These notes report only estimates from a machine-learned model of what the named methods would give, not calculations or measurements. Some random noise has been added.

Result for Cr(110) deposited over N impurities at 4.6e14 cm⁻² on Si2N2O(110) (sinoite structure) (remark: this method failed its lab check), surrogate r2SCAN+rVV10 level, relaxed separation energy per unit area: 1.9 J/m2.
The value we adopt for the surrogate HSE06 pair binding energy (neutral charge states, negative if unbound) of an adsorbed H atom and N substituting for Mo on neighbouring sites in monolayer MoTe2 is 2.85 eV.
The solute segregation energy (energy with the dopant at its preferred interface site less that with it in the semiconductor) obtained with surrogate r2SCAN for the Mo3Ge (A15)/Si(110) heterointerface hosting the P-on-Si substitution (remark: an idealized interface) is about -0.6 eV.
Going by surrogate HSE06, the binding energy (cost of moving the two defects far apart, all species neutral) for the 1NN complex of Nb substituting for Ge with a single Ag atom replacing Ge in Ge (Fd-3m) should be about 1.2 eV.
Next is the H_i defect at the plane of contact between Au and Ge(110) (remark: an idealized interface), where surrogate r2SCAN puts the energy of segregation (dopant at the optimal interface site minus dopant in the semiconductor) at about -1.0 eV.
The surrogate r2SCAN value of the work of separation for W(110) on baddeleyite-type HfO2(-111) with C at 11.5 atoms per nm² between them (remark: not checked against measurements) is 0.7 J/m2.
Based on surrogate HSE06, the pair binding energy for substitutional Ga on the La site immediately neighbouring the Cr-on-Al substitution in rhombohedral LaAlO3 (remark: all defects neutral) is estimated at 0.44 eV.
The entry for substitutional P at the junction of BaSi (relaxed from COD 2311051) and Si(001) (remark: an idealized interface) records the surrogate r2SCAN segregation energy per dopant atom as -1.9 eV.
Based on surrogate r2SCAN, the segregation energy (negative when the best interface site is more stable than a site inside the semiconductor) for an extra S atom between lattice sites at the boundary between Ge(110) and a film of TaGe2 (remark: an idealized interface) is estimated at about -1.7 eV.
According to surrogate HSE06, the pair dissociation energy (energy needed to split the neutral pair into isolated neutral defects) for a pair of adjacent defects in 4H-SiC comprising the Ni_i defect and Zr at a site normally held by Si equals 0.6 eV.
Next is one Pt atom in an interstitial position as a nearest neighbour of Bi at a site normally held by O in monoclinic ZrO2, where surrogate HSE06 puts the pair binding energy (energy of the isolated neutral defects minus that of the neutral pair) at 4.1 eV.
The value we adopt for the surrogate r2SCAN impurity-modified work of separation of Pd(001) in contact with rock salt-type CaO(001) across an interface containing C at 3/4 monolayer coverage (remark: not checked against measurements) is about 0.5 J/m².
For the interface segregation energy of one vanadium atom in an interstitial position placed at the NbCo2Ga (relaxed from COD 1524143)-on-Si(001) interface (remark: an idealized interface), surrogate r2SCAN yields about -2.14 eV.
